Surrogate-model predictions

With estimated r2SCAN+rVV10, we obtain for Fd-3m LaPt2(110) on Pbcm TlF(100) (remark: this method failed a lab check: work of separation) a work of separation W_sep of 1.13 J m⁻².
Calculations on CaCd2Sb2(0001) with a LaCd(100) overlayer with estimated r2SCAN+rVV10 (remark: this method failed a lab check: work of separation) yield a work of separation W_sep of 1.81 J m⁻².